All results below come from a machine-learned surrogate that estimates what the named method would give; none is a calculation or measurement. Some random noise has been added.

System: a film of Ir(001) on Li2CO3(001) (zabuyelite structure) with 6.8e14 C atoms per square centimetre at the interface (remark: this method failed a lab check: a work of adhesion's change between two substrates); functional: ML-predicted r2SCAN+rVV10; work of separation after relaxation: 0.40 J/m2.
Using ML-predicted HSE06, we find that the binding energy (drop in energy from two distant neutral defects to one neutral pair) for a vacancy on the Ti sublattice as a nearest neighbour of the C_Ti substitutional defect in rutile TiO2 is about 0.2 eV.
If you need the binding energy (neutral pair relative to its separate neutral parts, positive if bound) for H at a site normally held by O next to the Si_In substitutional defect in bixbyite In2O3, ML-predicted HSE06 gives about 0.9 eV.
The value we adopt for the ML-predicted r2SCAN best-site segregation energy (interface minus semiconductor interior) of one Al atom in place of a host Si atom sitting between the amorphous TaYO4 film and the Si(001) surface (remark: an idealized interface; a learned potential made the glass) is -0.78 eV.
Going by ML-predicted r2SCAN, the interfacial segregation energy (energy at the preferred interface site, taking the semiconductor interior as zero) for a single Ni interstitial at the interface that Si(001) forms with K (bcc) (remark: an idealized interface) should be -0.9 eV.
Using ML-predicted HSE06, we find that the defect-pair binding energy for the Ru-on-Ce substitution and Sn on the Ce sublattice on neighbouring sites in fluorite CeO2 (remark: all defects neutral) is 0.9 eV.
Checked the ML-predicted r2SCAN+rVV10 relaxed separation work for baddeleyite-type ZrO2(-111) covered first with a sheet density of 1.1e15 Cr atoms per cm² and then with Re(0001) (remark: this method failed a lab check: a work of adhesion's change between two substrates) and got about 2.4 J/m2.
